Surrogate-model predictions

Task: estimate the ML-r2SCAN+rVV10 result for I4₁/amd Sn(110) on a P4/nmm LaOBr(001) substrate (remark: this method failed a lab check: work of separation).
Answer: work of separation (WoS) 0.34 J/m²